Machine-learning estimates, not calculations

compound	space group	system	method	remark	result
theta-Al2O3	-	Be interstitial and an interstitial H atom on neighbouring sites	ML-estimated HSE06	shallow levels aren't counted	+1/-1 transition level relative to the CBM (downward) 0.67 eV
HfO2	Pca21	Cu interstitial in the first coordination shell of the N-on-O substitution	surrogate HSE06	shallow levels aren't counted	transition level below conduction band (-3/-4) 0.04 eV
diamond cubic Si	Fd-3m	Cd in place of one Si atom next to a Fe interstitial	estimated HSE06	shallow levels aren't counted	0/-1 level below the conduction band minimum 0.29 eV
wurtzite AlN	-	1NN complex of the P-on-N substitution with the Br_N substitutional defect	ML-predicted HSE06	shallow levels aren't counted	energy of the +2/0 transition below the conduction band bottom 1.33 eV
hexagonal La2O3	P-3m1	first-neighbour pair formed by C at a site normally held by O and Sc on the La sublattice	estimated HSE06	shallow levels aren't counted	0/-1 thermodynamic level below the CBM 1.95 eV